## CsAlGeO4 (Pna21), neutral Ge vacancy, Ge-rich
ML-r2SCAN meta-GGA results
defect formation energy: 10.3 eV

## monoclinic AgMg2ScSe2S2 (Cm), neutral Se vacancy (VSe), Se-rich
ML-r2SCAN+rVV10 results
defect formation energy: 2.5 eV

## rhombohedral InSc2N2 (R3m), neutral In vacancy (VIn), In-rich
ML-r2SCAN meta-GGA results
defect formation energy: 0.8 eV

## hexagonal ZrNbHgC (P63mc), neutral Zr vacancy (VZr), Zr-rich
ML-r2SCAN meta-GGA results
defect formation energy: 4.5 eV

## monoclinic Sc5SiTe5 (Cm), neutral Te vacancy (VTe), Te-rich
ML-r2SCAN+rVV10 results
defect formation energy: 3.7 eV

## antiperovskite Fe3GaC, neutral Ga vacancy (VGa), Ga-rich
ML-r2SCAN meta-GGA results
defect formation energy: 2.0 eV

## orthorhombic Zn3Cd2Pt5N10 (Pmc21), neutral Zn vacancy (VZn), Zn-rich
ML-r2SCAN meta-GGA results
defect formation energy: 3.2 eV

## monoclinic Nb2Ni4Zn3 (C2/m), neutral Zn vacancy (VZn), Zn-rich
ML-r2SCAN meta-GGA results
defect formation energy: 1.7 eV

## triclinic SrScIn5Mn(BO3)8 (P1), neutral O vacancy (VO), O-rich
ML-r2SCAN meta-GGA results
defect formation energy: 2.7 eV

## triclinic Sc9Ti4N14 (P-1), neutral N vacancy (VN), N-rich
ML-r2SCAN meta-GGA results
defect formation energy: 2.8 eV

## K2MnCr2Se6 (C2/m), neutral Se vacancy, Se-rich
ML-r2SCAN+rVV10 results
defect formation energy: 2.0 eV

## La3Zn2GaCo6Sn4N4 (R-3m), neutral N vacancy, N-rich
ML-r2SCAN meta-GGA results
defect formation energy: 1.6 eV